Surrogate-model predictions

Compound & Theory & Remark & W_sep [J/m²] \\
\hline
cubic ZrC (100)/rhombohedral Ti8C5 (01-15) interface & ML-r2SCAN+rVV10 & - & 1.9 \\
Li(110) on Ta-ended TaN(10−11) (tungsten carbide structure) & ML-r2SCAN+rVV10 & this method has passed no lab check, and failed one on pairs that react & 2.1 \\
cubic YbHg (110)/hexagonal Hf (10-11) interface & ML-r2SCAN+rVV10 & - & 2.6 \\
orthorhombic SrCaGe (100)/orthorhombic FeSe2 (010) interface & ML-r2SCAN+rVV10 & - & 1.7 \\
hexagonal Nb2GaC (0001)/cubic MgS (100) interface & ML-r2SCAN+rVV10 & this method failed a lab check: work of separation & 1.9 \\
P-3m1 Ta2C(0001) on I-42d ZnCN2(110) & ML-r2SCAN+rVV10 & this method failed a lab check: work of separation & 1.8 \\
cubic La (111)/hexagonal LiO (10-12) interface & ML-r2SCAN+rVV10 & this method failed a lab check: work of separation & 8 \\
hexagonal Mn5Ge3 (10-10)/orthorhombic W2C (010) interface & ML-r2SCAN+rVV10 & - & 3.7 \\
orthorhombic Cd2GeAs4 (001)/X1-La2SiO5 (100) interface & ML-r2SCAN+rVV10 & - & 0.6 \\
CrB-type NiB (010)/cubic GaN (110) interface & ML-r2SCAN+rVV10 & this method failed a lab check: work of separation & 1.5 \\
bcc Nb (100)/hexagonal Be (0001) interface & ML-r2SCAN+rVV10 & - & 3.5 \\
tetragonal CuInSe2 (101)/orthorhombic FeP2 (010) interface & ML-r2SCAN+rVV10 & - & 0.9 \\
Cmcm TaB(001) on Pm-3m Sc3InN(110) & ML-r2SCAN+rVV10 & - & 3 \\
P63/mmc Dy(10-10) on P4/mmm FePt(101) & ML-r2SCAN+rVV10 & - & 3.3 \\
fcc Ac (100)/tetragonal WSi2 (101) interface & ML-r2SCAN+rVV10 & - & 2.5 \\
orthorhombic CoB (210)/orthorhombic LaScO3 (100) interface & ML-r2SCAN+rVV10 & this method failed a lab check: work of separation & 1.4 \\
Ba(110) on Pt-ended PtCoO2(0001) (delafossite structure) & ML-r2SCAN+rVV10 & this method has passed no lab check, and failed one on pairs that react & 3.5 \\
orthorhombic Co2Si (101)/hexagonal Zn (0001) interface & ML-r2SCAN+rVV10 & - & 3 \\
R-3m PtCoO2(0001) on P4/nmm LaOBr(001) & ML-r2SCAN+rVV10 & this method failed a lab check: work of separation & 1.2 \\
rhombohedral InF3 (01-12)/tetragonal AlGaAs2 (100) [zincblende (110)] interface & ML-r2SCAN+rVV10 & - & 1.4 \\
Al2O3 (0001) (corundum structure) with a Ce (001) overlayer & ML-r2SCAN+rVV10 & this method failed a lab check: a work of adhesion's change between two substrates & 1.9 \\
hexagonal Tb (0001)/cubic RbBr (100) interface & ML-r2SCAN+rVV10 & this method failed a lab check: work of separation & 0.3 \\
fcc Pd (111)/orthorhombic PtSi (011) interface & ML-r2SCAN+rVV10 & - & 3.7 \\
Pnma PtGe(001) on Ibam V6Si5(011) & ML-r2SCAN+rVV10 & - & 2.6 \\
hexagonal Tc (0001)/orthorhombic Cr3C2 (001) interface & ML-r2SCAN+rVV10 & - & 5 \\
hexagonal Nb2GaC (0001)/FeB-type ZrGe (010) interface & ML-r2SCAN+rVV10 & - & 3.8 \\
bcc Ra (100)/cubic NaCl (100) interface & ML-r2SCAN+rVV10 & this method failed a lab check: work of separation & 0.2 \\
Pna21 MgSiN2(010) on Pnma GdScO3(110) & ML-r2SCAN+rVV10 & - & 2.4 \\
orthorhombic Ir3Si4 (100)/tetragonal PrOCl (001) interface & ML-r2SCAN+rVV10 & this method failed a lab check: work of separation & 0.5 \\
hexagonal AuSn (10-11)/hexagonal Ti2AlC (0001) interface & ML-r2SCAN+rVV10 & - & 3.4 \\
rhombohedral Bi (01-12)/tetragonal LuVO4 (110) interface & ML-r2SCAN+rVV10 & this method failed a lab check: work of separation & 0.3 \\
bcc W (100)/monoclinic MgV2O6 (001) interface & ML-r2SCAN+rVV10 & this method failed a lab check: work of separation & 2.8 \\